compound; space group; system; functional; remark; ε(-/0) − Ev [eV]
Hg2TcF6; P-1; W on Tc's site; ML-DD-RSH-CAM; further charges may be stable; 4.04
Sr3CaS4; P4/mmm; N on S's site; ML-HSE06 hybrid DFT; further charges may be stable; 1.74
AlS₁₂V₆; Fmm2, no. 42; point defect S(Al); ML-r2SCAN with HSE06 band edges; further charges may be stable; 0.83
MoSeS (molybdenum sulfide selenide); P3̄m1, no. 164; point defect Nb(Mo); ML-r2SCAN+rVV10 with HSE06 band edges; further charges may be stable; 0.07